ML-r2SCAN gives the (1 1 2̄) facet of Ag₁₆Cd₈GeSi₇S₃₂ [Cm] a valence band maximum below the vacuum level of 5.76 eV.
ML-r2SCAN predicts that the (2 0 1̄) facet of Li₄GaOsO₆ [C2] has a valence band maximum below the vacuum level of 4.30 eV.
ML-HSE06 predicts that CuV2O6 [P-1] has a predicted bandgap of 3.46 eV.
ML-HSE06 gives LaCrTe₃ [Pnma] a predicted bandgap of 0.17 eV.
ML-r2SCAN+U gives Sr3TiMo2Se9 [C2] (remark: without LO-TO splitting) a top zone-centre optical mode of 331 cm^-1.
ML-r2SCAN gives Lu₄TiGe₂O₁₂ [C2/m] (temperature: 300) a κL (avg., isotopically pure, 300 K, r2SCAN-BTE) of 9.7 W m⁻¹ K⁻¹.
ML-r2SCAN+rVV10 with HSE06 band edges gives a film of Rh(100) on Ba₂ZnAs₂(010), coincidence cell 2 (remark: this method failed a lab check) an n-type Schottky barrier height of 0.21 eV.
ML-r2SCAN with HSE06 band edges gives c-BN(001) contacted by Ca (remark: this method failed a lab check) an n-type Schottky barrier height of 3.33 eV.
ML-r2SCAN with HSE06 band edges predicts that K on Ti's site in Sc2TiO5 [Pnma] (in the growth that favours it most) (remark: further charges may be stable) has a defect formation energy E^f for a mid-gap Fermi level of 4.25 eV.
ML-HSE06 predicts that the Zn_Al defect in AgCd₂AlO₄ [I4̄2m] (remark: further charges may be stable) has a (0/−1) acceptor level above the valence band of 0.62 eV.
ML-r2SCAN with HSE06 band edges gives the Va_O defect in LiLaGaCuO₄ [P1] (in the growth that favours it most) (remark: further charges may be stable) a defect formation energy E^f for a mid-gap Fermi level of 2.37 eV.
ML-HSE06 gives Fe₃Sb₂Ge [P6/mmm] a predicted bandgap of 0.00 eV.
an ML model of a dielectric-dependent hybrid+SOC predicts that the SrHfO₃–LaScO₃ heterointerface, coherently strained to (001)-oriented CaTiO₃ (remark: this method failed a lab check) has an electron barrier from SrHfO₃ into LaScO₃ of 0.47 eV.
ML-r2SCAN with HSE06 band edges gives Be5Au on Si(111), with segregated C (remark: this method failed a lab check) an n-type Schottky barrier height of 0.60 eV.
ML-r2SCAN with hybrid band edges gives Be₀.₆La₀.₄O₁.₂/Si (remark: a learned potential made the glass; this method failed a lab check) an electron barrier from Si into Be₀.₆La₀.₄O₁.₂ of 2.20 eV.
ML-r2SCAN+rVV10 gives Ta3W2Mo4 [P-3m1] an E_form of -0.16 eV atom⁻¹.
ML-HSE06+SOC predicts that the InₓGa₁₋ₓAs (x = 0.875)–Al₀.₅₆₂₅Ga₀.₄₃₇₅As₀.₂₅Sb₀.₇₅ heterointerface, coherently strained to (001)-oriented In₀.₂₅Ga₀.₇₅Sb (remark: this method failed a lab check) has an electron barrier from In₀.₈₇₅Ga₀.₁₂₅As into Al₀.₅₆₂₅Ga₀.₄₃₇₅As₀.₂₅Sb₀.₇₅ of 1.13 eV.
ML-HSE06 on a learned potential's paths predicts that Va_Zn migration in ZnCo₄S₅ [I4̄m2] (ion charge: 3, path: the easiest) has a migration barrier Em of 1.13 eV.
ML-HSE06 gives amorphous Si39Y25Ta23Al13 oxide (remark: a learned potential made the glass) a predicted band gap including tail states of 5.22 eV.
ML-r2SCAN+rVV10 with HSE06 band edges predicts that the Fe(100)–MoSe₂ monolayer interface (remark: this method failed a lab check) has an n-type Schottky barrier height of 0.53 eV.
ML-r2SCAN+U gives the Va_Sr (q = 0) defect in cubic quadruple perovskite SrMn₇O₁₂ (Sr-rich) a defect formation energy of 7.41 eV.
ML-r2SCAN+rVV10 with HSE06 band edges gives TiO₂(101) (I4₁/amd) on Dy₂O₂Te(103), coincidence cell 2 (remark: 4f levels left out) a hole barrier from TiO₂ into Dy₂O₂Te of -3.17 eV.
ML-HSE06 gives the O_As defect in Cd₂MgAs₂ [Cmc2₁] (remark: further charges may be stable) a (+1/0) donor level above the valence band of 0.74 eV.
ML-r2SCAN+rVV10 gives amorphous Sn47Ge30In15Al8 oxide (remark: a learned potential made the glass) a density (d) of 5.79 g/cm3.
ML-r2SCAN predicts that Cu₂ZnSiSeS₃ [Cm] has an electronic part of the relative permittivity at the r²SCAN level of 7.08.
ML-r2SCAN gives RbZnInAu [Amm2] a predicted bandgap of 0.00 eV.
ML-r2SCAN predicts that the (1 1 0) facet of Ta₈Rh [I4/mmm] has a hydrogen adsorption energy calculated with the r²SCAN functional of -1.12 eV.
ML-r2SCAN predicts that HgSO4·3H2O [Cc] has an electronic part of the relative permittivity at the r²SCAN level of 2.80.
ML-r2SCAN+rVV10 predicts that glassy bismuth yttrium lanthanum aluminum oxide (Bi₀.₆₆Y₀.₁₈La₀.₁Al₀.₀₆O₁.₅) (remark: a learned potential made the glass) has a density (d) of 7.37 g/cm3.
ML-r2SCAN gives NbRh3 on AlN(000-1) an interface energy of 2.30 J/m2.
ML-r2SCAN gives the Al₂O₃–MnCd interface, with 2 O/nm² at the interface (remark: a learned potential made the glass) an unrelaxed W_sep of 1.44 J/m2.
ML-r2SCAN+rVV10 gives Cs₂TiSe₂S [C2/m] an E_form of -1.54 eV atom⁻¹.